{"compound": "Na1 O6 Os1 Pr2", "space_group": "P21/c", "method": "ML-DFT (r2SCAN)", "intensity of the strongest infrared line [km/mol]": 1133}
{"compound": "Hg1 Se2 Te1", "space_group": "P-1", "method": "ML-r2SCAN+rVV10 and r2SCAN", "intensity of the strongest infrared line [km/mol]": 273}
{"compound": "Gd6 O12 W1", "space_group": "R-3", "method": "ML-r2SCAN and PBEsol+U", "intensity of the strongest infrared line [km/mol]": 5184}
{"compound": "Mo1 O9 Sc2 Sr3", "space_group": "Immm", "method": "ML-DFT (r2SCAN)", "intensity of the strongest infrared line [km/mol]": 2971}
{"compound": "La1 O6 Sb1 Sr2", "space_group": "P21/c", "method": "ML-DFT (r2SCAN)", "intensity of the strongest infrared line [km/mol]": 969}
{"compound": "Ac1 O9 Ta3", "space_group": "Pnma", "method": "ML-DFT (r2SCAN)", "intensity of the strongest infrared line [km/mol]": 2952}
{"compound": "Ba7 C6 Mn1 O18", "space_group": "R-3", "method": "ML-r2SCAN+U and HSE06", "intensity of the strongest infrared line [km/mol]": 9201}
{"compound": "HfTa6Mn10IrO30", "space_group": "P-1", "method": "ML-r2SCAN+U and HSE06", "intensity of the strongest infrared line [km/mol]": 4334}